Calculated results with some random noise added

crystal; symmetry; system; functional; remark; result
monoclinic HfO2; P21/c; complex of Nb on the Hf site and Sc on the Hf site; approximate HSE06; -; binding energy (positive if they attract) (Nb_Hf(-1) + Sc_Hf(-1) → Nb_Hf–Sc_Hf(-2)) -0.15 eV
β-Ga2O3; -; nearest-neighbour configuration of the Ca_Ga substitutional defect and one Fe atom in place of a host Ga atom; approximate HSE06; -; fixed-charge binding energy (q = -1) -0.1 eV
monoclinic ZrO2; P21/c; F interstitial next to one Cl atom in place of a host O atom; approximate HSE06; F_i can rearrange into a lower defect; pair binding energy (Cl_O(+1) + F_i(-1) → Cl_O–F_i(0)) 0.54 eV
AlN; P63mc; Fe migration by the interstitial mechanism, wurtzite, charge +2; approximate HSE06; "At the highest saddle the closed shell isn't the lowest electronic state; If the spin changes on the way, to 4 unpaired electrons, the barrier in r2SCAN could be as low as 1.30 eV; In HSE06 the form with 4 unpaired electrons is 0.10 eV lower, and its own barrier is 1.11 eV; If the spin changes on the way, to 2 unpaired electrons, the barrier in r2SCAN in the smaller cell could be as low as 1.97 eV"; migration energy (within the (0 0 1) plane) 3.16 eV
WSe2; P63/mmc; interstitial calcium diffusion, bulk 2H, charge +2; approximate HSE06; r2SCAN's barrier changed by -0.26 eV from the smaller supercell to the larger, so it may not be converged in the cell's size; long-range migration barrier (within the (0 0 1) plane) 1.57 eV
wurtzite GaN; -; P_N-Si_Ga complex; approximate HSE06; -; complex binding energy for total charge +1 -0.22 eV
α-quartz SiO2; -; arsenic in place of one silicon atom paired with germanium at a silicon site; approximate HSE06; -; transition level above valence band (+1/-1) 4.09 eV
ZB GaAs; -; Ga_As-Si_As complex; approximate HSE06; -; energy released by the reaction Ga_As(-1) + Si_As(-1) → Ga_As–Si_As(-2) -0.27 eV
AlAs; -; Be interstitial with charge +2, zinc-blende; approximate r2SCAN; -; migration enthalpy (in all three dimensions) 1.17 eV
YF3; -; interstitial Si atoms with charge 0, orthorhombic; approximate r2SCAN; -; diffusion barrier (along [0 1 0]) 0.45 eV
4H-SiC; P6_3mc, no. 186; vanadium dopant on a Si site neighboring a P dopant on a Si site; approximate HSE06; -; E_bind (E_F at the VBM, > 0 is attractive) -0.51 eV
alpha-Al2O3; R-3c; nearest-neighbor pair of substitutional hafnium on the aluminum sublattice and carbon substituting for oxygen; approximate HSE06; -; binding energy (positive if they attract) (C_O(+2) + Hf_Al(+1) → C_O–Hf_Al(+3)) -0.59 eV
HfZrO4; Pc; He_i in the 0 charge state, ordered ferroelectric; approximate HSE06; -; hopping barrier for long-range diffusion (within the (0 1 0) plane) 1.13 eV
zinc-blende ZnSe; -; interstitial Ag in the +1 charge state; approximate r2SCAN; -; energy barrier for diffusion (excluding formation) (in all three dimensions) 0.62 eV
rhombohedral YOF; -; Mo atom at an interstitial site with charge +2; approximate HSE06; "In r2SCAN the search met a form with two or more host atoms on other elements' sites, 3.9 eV under the path's top; The program warned of excitonic_instability at the lowest form or on the highest hop, so an electronic state may not be the lowest"; kinetic barrier to long-range diffusion (within the (0 0 1) plane) 4.54 eV
Y3Al5O12; -; Ga interstitial [+1], garnet; approximate r2SCAN; -; long-range migration barrier (in all three dimensions) 0.59 eV
rhombohedral LaAlO3; R-3c; nearest-neighbor pair of Mg substituting for Al and Ca replacing a La atom; approximate HSE06; "the host may rearrange around Ca_La–Mg_Al(+2); the host may rearrange around Ca_La–Mg_Al(+1)"; ε(+2/+1) above the valence band maximum -0.24 eV
zircon-type HfSiO4; -; complex of nitrogen replacing an oxygen atom and a vacancy on the oxygen site; approximate HSE06; -; complex binding energy for total charge -1 0.12 eV
GeO2; -; interstitially diffusing Ru in charge state +2, rutile; approximate HSE06; -; diffusion barrier (along [1 0 0]) 2.96 eV
TiO2; -; Y_Ti with a neighbouring V_Ti with charge -5, rutile; approximate r2SCAN; The guest and the vacancy have formal charges of one sign, so they may repel, and be kept together only by the definition; long-range migration barrier (along [0 0 1]) 2.3 eV
rutile SnO2; -; F-on-O substitution with an empty Sn lattice site as its nearest neighbour; approximate HSE06; "F_O–v_Sn can rearrange into a lower defect; v_Sn can rearrange into a lower defect"; energy lowering upon pairing, F_O(+1) + v_Sn(-3) → F_O–v_Sn(-2) 2.51 eV
bixbyite Y2O3; -; Ca_Y substitutional defect paired with substitutional Ge on the Y site at nearest-neighbour distance; approximate HSE06; the host may rearrange around Ca_Y(+1); binding energy (Fermi level at the host's own trapped hole's level) 0.66 eV
bixbyite In2O3; -; N_O-Ti_In complex; approximate HSE06; N_O–Ti_In(+5) may not be converged; +5/+3 ionization level above the VBM 0.4 eV
LiTaO3; -; interstitial Au with charge +3, rhombohedral; approximate r2SCAN; -; migration enthalpy (in all three dimensions) 1.72 eV